Neural-network predictions for real and hypothetical materials (not calculations).

We ran ML-r²SCAN with HSE06's shift on melt-quenched amorphous Hf0.53Lu0.31Ti0.16O1.85 (remark: a learned potential made the glass; this method failed a lab check) and found that its estimated Tauc gap is 4.39 eV.

We ran ML-DFT-r2SCAN on the (10-14) surface of As2SrZr (space group R-3m) and found that its surface energy is 0.57 J/m².

When melt-quenched amorphous Sb0.48C0.26Se0.26 is calculated with ML-DFT-r2SCAN (remark: a learned potential made the glass), the static dielectric constant is 27.8.

We ran ML-r²SCAN+rVV10 on the (103) surface of Bi2Mn2Na (space group I4/mmm) and found that its ionization energy is 4.12 eV.

We ran ML-DFT-r2SCAN on Li3Al13 (space group Im-3m) and found that its formation energy is 0.00 eV per atom.

When Ir3Sm2Zn9 (space group Cmcm) is calculated with ML-DFT-r2SCAN, the shear modulus is 46.6 GPa.

We ran ML-DFT-r2SCAN on the (11-20) surface of Pd6Sb4Sr (space group P-6m2) and found that its work function is 4.27 eV.

When InN5Y4 (space group I4/mmm) is calculated with ML-DFT-r2SCAN, the static dielectric constant is 61.4.

We ran ML-DFT-HSE06 on amorphous Y41As31Ta28 oxynitride with 25% N (remark: a learned potential made the glass) and found that its estimated gap with tail states is 3.72 eV.

We ran ML-DFT-r2SCAN on amorphous SiO2/HfO2 with an oxide layer of 75% Ca and 25% W (remark: a learned potential made the glass; this method failed a lab check; the HfO2 is largely crystalline) and found that its threshold shift is -0.674 V.

When BaO8P2Ti (space group P1) is calculated with ML-DFT-r2SCAN, the estimated band gap is 3.10 eV.

When amorphous Co74Y26 is calculated with ML-DFT-r2SCAN (remark: a learned potential made the glass; the modulus is about 15% above a fully relaxed glass's), the Young's modulus is 87 GPa.